{"formula": "1L PbI2 supported on 1T-TaSe2", "xc": "ML-r2SCAN+rVV10 with HSE06 band edges", "remark": "this method failed a lab check", "Schottky barrier height for electrons [eV]": 0.73}
{"formula": "ErCNi4", "sg": "Pbam", "xc": "ML-r2SCAN meta-GGA", "compression modulus [GPa]": 187}
{"formula": "Ti6GaSb (201) surface", "sg": "Pm-3", "xc": "an ML model of the study of adsorption in HSE06+D4 (starting from r2SCAN's structures)", "adsorption energy of sulfur from HSE06 with the D4 dispersion correction [eV]": -3.88}
{"formula": "Ti2AlC on InGaAs2(001)", "xc": "ML-r2SCAN meta-GGA", "specific interfacial energy [J/m²]": -0.26}
{"formula": "InGaAs2(001)/TiOs interface", "xc": "ML-r2SCAN meta-GGA", "specific interfacial energy [J/m²]": 1.02}
{"formula": "BaBi2F12", "sg": "P-1", "xc": "ML-r2SCAN+rVV10", "remark": "without LO-TO splitting", "highest-frequency Γ mode without LO–TO splitting [cm-1]": 592}
{"formula": "Zn3Al2S6", "sg": "P3m1", "xc": "ML-r2SCAN and r2SCAN+rVV10", "ε∞": 5.44}
{"formula": "Zn(0001) on NaF(110) (rock salt structure)", "xc": "ML-r2SCAN+rVV10", "remark": "this method failed a lab check", "work of interfacial separation per unit area [J/m²]": 0.48}
{"formula": "non-crystalline Ag61Bi19S20", "xc": "ML-r2SCAN with HSE06's shift", "remark": "a learned potential made the glass; this method failed a lab check", "estimated optical band gap (Tauc) [eV]": 1.28}
{"formula": "non-crystalline 39.1Ga2O3·34.8Al2O3·26.1MgO", "xc": "ML-HSE06 hybrid DFT", "remark": "a learned potential made the glass", "estimated band gap (tail states included) [eV]": 4.47}
{"formula": "SrYMg2Cu4", "sg": "P4/mmm", "xc": "ML-r2SCAN meta-GGA", "estimated band gap Eg [eV]": 0.00}
{"formula": "Zr2Ga", "sg": "P6_3/mmc", "case": "Zr hopping between interstitial positions, path: the easiest", "xc": "ML-r2SCAN on a learned potential's paths", "barrier height for migration [eV]": 0.20}